A fitted model's guesses for materials that may not exist:

When Mg₆SnGa₂ (C2/m) is calculated with ML-r²SCAN, the longitudinal elastic wave velocity (v_l) is 4.39 km/s.

When TbPt2Ge2 (I4/mmm) is calculated with ML-r²SCAN, the longitudinal elastic wave velocity (v_l) is 3.71 km/s.

When Lu₁₆O₁₅Se₈S (Cm) is calculated with ML-r²SCAN, the longitudinal elastic wave velocity (v_l) is 4.48 km/s.

When La₃Ni₆SbAs₂O₁₈ (R3) is calculated with ML-r²SCAN+U, the longitudinal elastic wave velocity (v_l) is 6.11 km/s.

When Sr₃Ni₂P₃ (Cmcm) is calculated with ML-r²SCAN, the longitudinal elastic wave velocity (v_l) is 5.19 km/s.

We ran ML-r²SCAN on FrK4Rb3Si4O12 (Pm) and found that its longitudinal elastic wave velocity (v_l) is 4.44 km/s.

We ran ML-r²SCAN on CaLaMo₄Ge₄ (P4/mmm) and found that its longitudinal elastic wave velocity (v_l) is 5.14 km/s.

We ran ML-r²SCAN on Zr₅Ta₃Ga₁₂Sn₈W₂ (I4̄m2) and found that its longitudinal elastic wave velocity (v_l) is 4.93 km/s.

We ran ML-r²SCAN on Sr₂Au₂SnP (C2/m) and found that its longitudinal elastic wave velocity (v_l) is 3.46 km/s.

When Y2Pd5Au (I4/mmm) is calculated with ML-r²SCAN, the longitudinal elastic wave velocity (v_l) is 4.56 km/s.

We ran ML-r²SCAN on Ca₃RuBSi₂ (Imm2) and found that its longitudinal elastic wave velocity (v_l) is 5.87 km/s.

When Cd₂SnSe₄ (Pnma) is calculated with ML-r²SCAN+rVV10, the longitudinal elastic wave velocity (v_l) is 3.34 km/s.